Cd4(BH4)I7 (P3m1) was studied in ML-r2SCAN+rVV10, where its estimated E_g equals 2.72 eV. Within ML-r²SCAN, a (10-11) slab of Ba2Ti7O16 (R-3, #148) (from the bulk band edges) is found to have a VBM depth below vacuum of 6.67 eV. La4SiSn2Mo5P5 (C2/m) was studied in ML-r²SCAN, where its estimated E_g equals 0.00 eV. PtFe5Zn6 (Immm) was studied in ML-r²SCAN, where its estimated E_g equals 0.00 eV. The (170) surface of SrPt3Ge (Cmcm) was studied in ML-r²SCAN, where its WF equals 3.94 eV. Within ML-r²SCAN, InAs(110) with a WIr3 overlayer is found to have an interface energy per unit area of 1.42 J/m^2. Within ML-r²SCAN, the (110) surface of Ho2Cu4As5 (I4/mmm) is found to have a WF of 4.26 eV. Within ML-r2SCAN+D3, a-Ga–Ge–Te–S (21 at.% Ga, 8 at.% Ge, 15 at.% Te and 56 at.% S) (remark: a learned potential made the glass) is found to have an energy of formation of -0.37 eV atom⁻¹. Sr2CeThP4 (P3c1, #158) was studied in ML-r2SCAN+rVV10, where its isotopically pure average lattice thermal conductivity at 300 K (r2SCAN, BTE) equals 6.9 W m⁻¹ K⁻¹. a-In–Sb–Se (14 at.% In, 42 at.% Sb and 44 at.% Se) was studied in ML-r2SCAN with HSE06's shift (remark: a learned potential made the glass; this method failed a lab check), where its estimated Tauc optical gap equals 0.54 eV. a-ZrBiWOx (Zr:Bi:W = 48:27:25) was studied in ML-r2SCAN+rVV10 (remark: a learned potential made the glass), where its density ρ equals 6.52 g cm⁻³. Within ML-r²SCAN, Lu2MoS6 (P2_12_12_1, #19) is found to have an estimated E_g of 0.82 eV.